MnFeGe2O6 in C2/c, no. 15 by ML-r²SCAN+U and HSE06 -> electronic contribution to the polarizability 13.4 Å³ per formula unit
PdSb2S4 in P21/c by ML-hybrid DFT (HSE06) -> electronic contribution to the polarizability 28.4 Å³ per formula unit
GaS2 in P-1, no. 2 by ML-hybrid DFT (HSE06) -> electronic contribution to the polarizability 9.0 Å³ per formula unit
HgMgS2 in I-42d, no. 122 by ML-r²SCAN and r²SCAN+rVV10 -> electronic contribution to the polarizability 14.0 Å³ per formula unit
K7Nb(SO4)6 in R-3, no. 148 by ML-DFT (r2SCAN) -> electronic contribution to the polarizability 45.3 Å³ per formula unit
Pb(OH)Br in Cc, no. 9 by ML-hybrid DFT (HSE06) -> electronic contribution to the polarizability 9.9 Å³ per formula unit
Zn2InAsO6 in R3, no. 146 by ML-DFT (r2SCAN) -> electronic contribution to the polarizability 13.0 Å³ per formula unit
Ba2NI in R-3m, no. 166 by ML-r²SCAN and r²SCAN+rVV10 -> electronic contribution to the polarizability 17.3 Å³ per formula unit
SrYO(BiO3) in Pnma by ML-DFT (r2SCAN) -> electronic contribution to the polarizability 15.0 Å³ per formula unit
Ba6Sr9Sn2Te17 in P-1, no. 2 by ML-r²SCAN and r²SCAN+rVV10 -> electronic contribution to the polarizability 85 Å³ per formula unit
AgCd2GaS4 in I-42m, no. 121 by ML-r²SCAN and r²SCAN+rVV10 -> electronic contribution to the polarizability 27.2 Å³ per formula unit
SrFeSi2O6 in C2/c by ML-r²SCAN+U and HSE06 -> electronic contribution to the polarizability 11.4 Å³ per formula unit
Mo3O2F4 in C2, no. 5 by ML-r²SCAN+U and HSE06 -> electronic contribution to the polarizability 15.2 Å³ per formula unit
Y2Ni2O5 in C2/m, no. 12 by ML-r²SCAN+U and HSE06 -> electronic contribution to the polarizability 13.7 Å³ per formula unit
Sc2CI2 in R-3m, no. 166 by ML-hybrid DFT (HSE06) -> electronic contribution to the polarizability 18.3 Å³ per formula unit
Na4Ni3(PO4)3Br in P-43n by ML-hybrid DFT (HSE06) -> electronic contribution to the polarizability 27.3 Å³ per formula unit
CdYCuTeS2 in Cmcm by ML-DFT (r2SCAN) -> electronic contribution to the polarizability 23.6 Å³ per formula unit
Fe2GaIrO6 in P21/m, no. 11 by ML-r²SCAN+U and HSE06 -> electronic contribution to the polarizability 16.0 Å³ per formula unit
Ra3BeO4 in Pmn21, no. 31 by ML-DFT (r2SCAN) -> electronic contribution to the polarizability 18.6 Å³ per formula unit
Co2InRhO6 in R3 by ML-hybrid DFT (HSE06) -> electronic contribution to the polarizability 15.8 Å³ per formula unit
BCrWO6 in P-31c by ML-hybrid DFT (HSE06) -> electronic contribution to the polarizability 12.1 Å³ per formula unit
Pr2Ti2Nb2O11 in P21, no. 4 by ML-hybrid DFT (HSE06) -> electronic contribution to the polarizability 30.4 Å³ per formula unit
Mg3CaMn2O8 in P4mm, no. 99 by ML-r²SCAN+U and HSE06 -> electronic contribution to the polarizability 19.3 Å³ per formula unit
Pu4Mg3Ti2N10 in Pbcn, no. 60 by ML-DFT (r2SCAN) -> electronic contribution to the polarizability 40.1 Å³ per formula unit